Neural-network predictions for materials that may not exist.

Within ML-DFT-HSE06, orthorhombic NaEu₂S₃ (Immm) is found to have a predicted bandgap of 0.0 eV.
monoclinic Cs₆Br₅ (C2/m) was studied in ML-DFT-HSE06, where its predicted bandgap equals 0.0 eV.